Formula	Space group	Method	R at λ = 550 nm [%]
Zr2Au3Pt2	C2/m	ML-r²SCAN	49.4
Cu1 Mo1 Nb1 Zr1	F4̄3m	ML-r²SCAN	57.7
Li6LaMg2Al5Ag	C2	ML-r²SCAN	61.3
Zr3PtAl2N	Fd-3m	ML-r²SCAN	48.5
Rh1 Ru3 Si4	I4/mmm	ML-r²SCAN	40.9
B1 Ge1 Si6 Sr10	P4/mmm	ML-r²SCAN	38.8
O5 Sc8 Sn12	Pmmm	ML-r²SCAN	56.8
Fe2PaTe6	C2/m	ML-r2SCAN+rVV10	41.3
Al1 V7	Fm3̄m	ML-r²SCAN	53.4
Au2 Fe1 K1 Mo1 P5	P3	ML-r²SCAN	44.0
CaSr2ScBi4	P2/m	ML-r2SCAN+rVV10	32.4
Zn12Ga3In	P6/mmm	ML-r²SCAN	86.6
P1 Ru5 Ta2	Pbam	ML-r²SCAN	53.7
Y2Ni3CuSn4	P-4m2	ML-r²SCAN	43.7
Ag1 Ga5 Ti1	P4/mmm	ML-r²SCAN	61.1
Ag1 Mo3 S3	P6/mmm	ML-r²SCAN	43.4
Au3 Pt1 Rh2 Sr6	I4mm	ML-r²SCAN	50.9
Nd1 Ni2 Si2	I4/mmm	ML-r2SCAN+rVV10	36.7
Fe4 In4 La3 Zn2	P2₁/m	ML-r²SCAN	54.3
Rh2 Sc3	I4/mmm	ML-r2SCAN+rVV10	41.6
RhAg4	I4/mmm	ML-r²SCAN	68.2
Ti5VRh4	P4/mmm	ML-r²SCAN	47.3
Al1 B2 Cd6 Pt2 Rh3 Y6	Cm	ML-r²SCAN	51.1
Bi1 In2 S1	R3̄m	ML-r²SCAN	56.1